Approximate values from a learned model for known or invented materials (not first-principles results)

- SnW(SeO3)2 (P1): ML-HSE06 estimated VBM–CBM gap 2.06 eV
- KNa3Sr4Tl4O12 (P63/mmc): ML-HSE06 estimated VBM–CBM gap 2.09 eV
- CuSbNb2 (P3m1): ML-HSEsol estimated VBM–CBM gap 0.00 eV
- Sr3BiP3 (P213): ML-HSE06 estimated VBM–CBM gap 1.76 eV
- Rb<sub>2</sub>ReOCl<sub>5</sub> (I4mm, #107): ML-G0W0 with spin-orbit coupling estimated VBM–CBM gap 3.18 eV
- MgSc<sub>2</sub>ZrO<sub>6</sub> (R3, #146): ML-evGW0 estimated VBM–CBM gap 7.36 eV
- Ca<sub>2</sub>BiF (P4/nmm, #129): ML-DD-r²SCANH with spin-orbit coupling estimated VBM–CBM gap 1.36 eV
- LaY2Tl3Ag2Te7 (R-3): ML-HSE06 estimated VBM–CBM gap 1.54 eV
- P16H18Cl2Ge4 (P-1): ML-HSE06 estimated VBM–CBM gap 3.20 eV
- Y<sub>2</sub>WIr<sub>4</sub>As<sub>3</sub> (P-4m2, #115): ML-HSE06 estimated VBM–CBM gap 0.00 eV
- RhSiS3 (R-3): ML-HSE06 estimated VBM–CBM gap 1.82 eV
- CsPuSnSe3 (P21/m): ML-HSE06 estimated VBM–CBM gap 1.48 eV
- Tb8Ge7Bi8N (Pmm2): ML-HSE06 (remark: 4f levels left out) estimated VBM–CBM gap 0.00 eV
- VSF<sub>3</sub> (Pc, #7): ML-HSE06 estimated VBM–CBM gap 1.86 eV
- RbNiScCl<sub>6</sub> (P312, #149): ML-HSE06 estimated VBM–CBM gap 4.66 eV
- RbNbO<sub>3</sub> (P4mm, #99): ML-HSE06 estimated VBM–CBM gap 3.17 eV